These calculated values have been blurred a little, so none is exact

When a nearest-neighbor pair of a Mg_Al substitution and substitutional C on the O sublattice in sapphire (Al2O3) is calculated with approximate HSE06 (remark: C_O–Mg_Al(-3) has rearranged away from the named sites), the -2/-3 ionization level above the VBM is 5.11 eV.

When a Lu atom occupying a Hf site paired with a S atom occupying an O site in monoclinic HfO2 (P21/c) is calculated with approximate HSE06 (remark: a level of Lu_Hf–S_O may be missing), the transition level above valence band (+1/-1) is 2.45 eV.

We ran approximate HSE06 on the Al_Zr-Ti_Hf pair in Hf0.5Zr0.5O2 in hafnia's polar orthorhombic form, with Hf and Zr in alternate (001) planes (remark: the host may rearrange around Al_Zr–Ti_Hf(+1); the host may rearrange around Al_Zr–Ti_Hf(+2)) and found that its +2/+1 level relative to the VBM is 0.66 eV.

When the nearest-neighbour pair of the O vacancy and one F atom in place of a host O atom in bixbyite Y2O3 is calculated with approximate HSE06, the location of ε(+1/0) above the valence band edge is 4.85 eV.